crystal; space group; method; elastic constant (C33) [GPa]
GeSi2Se6; Fdd2; ML-r2SCAN+rVV10; 40
In2NbO3; P21/c; ML-r2SCAN+U; 112
Ca2MgAl2; Immm; ML-DFT-r2SCAN; 65
Cu2Au3Zn2; C2/m; ML-DFT-r2SCAN; 173
BaYRh2P2; P-3m1; ML-DFT-r2SCAN; 137
CuS3; P21/m; ML-r2SCAN+rVV10; 57
SrMgB2O5; C2; ML-DFT-r2SCAN; 102
Ca8Sc7Pd; P-31m; ML-DFT-r2SCAN; 52
SrMnPd2S6; Pmc21; ML-DFT-r2SCAN; 88
Sc4TiSe3; Cmmm; ML-DFT-r2SCAN; 141
Ra2B2O5; P-1; ML-DFT-r2SCAN; 81
CsCr2Te10Mo3; C2221; ML-r2SCAN+rVV10; 47
HfMnPt; Imma; ML-DFT-r2SCAN; 280
SrGd2Ta2O9; Cmc21; ML-r2SCAN+rVV10 and r2SCAN; 246
MnBeSi; P3m1; ML-DFT-r2SCAN; 315
RhSbO2F2; C2/m; ML-r2SCAN+U; 93
In2Mo3O12; C2/c; ML-DFT-r2SCAN; 101
LaRu2Ga2B; P4/mmm; ML-DFT-r2SCAN; 243
KTlO2; R-3m; ML-DFT-r2SCAN; 132
Mg2NbAlGa2Au7; Imm2; ML-DFT-r2SCAN; 158
Y4SiAsTe2; P2/m; ML-DFT-r2SCAN; 117
SrAgMg; P-6m2; ML-DFT-r2SCAN; 42
BaV2As2; I4/mmm; ML-DFT-r2SCAN; 100
Sr2AlZnFe2BiO10; P-4; ML-r2SCAN+U; 181